These calculated values have been blurred a little, so none is exact

crystal, case, functional, remark, result
cubic In2O3, indium vacancy, approximate HSE06, v_In(+2) can rearrange into a lower defect; the host may rearrange around v_In(+2); the host may rearrange around v_In(+1), +2/+1 charge-state transition energy above the VBM 0.47 eV
zinc-blende InP, Se_P substitution next to a Si_In substitution, approximate HSE06, at or just beyond a band edge in HSE06, +2/0 charge-state transition energy above the VBM 1.55 eV